## orthorhombic HfTi5In7 (Amm2, #38)
ML-r2SCAN, from the Fermi surface results
mean plasma frequency: 2.04 eV

## amorphous (HfO2)0.723(Al2O3)0.079(ZrO2)0.147(Y2O3)0.051
ML-r2SCAN+rVV10 results
remark: a learned potential made the glass
mass density ρ_m: 7.92 g/cm^3

## amorphous Si0.87Al0.13O1.383N0.368
ML-r²SCAN results
remark: a learned potential made the glass
estimated band gap E_g including band-tail states: 4.08 eV

## amorphous Hf0.72Ga0.18Si0.1O1.51N0.267
ML-r²SCAN results
remark: a learned potential made the glass
static relative permittivity: 17.4

## orthorhombic Ba14In15Bi21Sb3 (Immm, #71)
ML-HSE06 results
estimated electronic band gap: 0.00 eV

## Y2InFe4Co (P-1)
ML-r²SCAN results
plasma frequency: 2.56 eV

## tetragonal Ba6Ca3O2 (I4/mmm, #139), neutral V_Ba center, Ba-rich
ML-r2SCAN+rVV10 results
formation enthalpy: 0.88 eV

## cubic Sn (elemental tin) (Fd-3m, #227), dilute limit of Rh doping
ML-r²SCAN results
solution energy relative to the elemental solute: 0.56 eV